Estimates, from a fitted model

For each compound: ML-estimated band gap [eV]; ML-estimated fusion temperature [K]
HO12P4Y, 7.98, 1014
Ga0.2Bi1.8Te2S, 0.37, 879
PbNaCO3F, 4.40, 986
NiSb6Ir, 0.27, 1149
CdCr1.96Mo0.04Se4, 1.22, 1460
Li2Dy2Ti3O10, 3.52, 1816
LaFeTeSe6, 0.86, 1024
SnS0.46Se1.54, 1.37, 899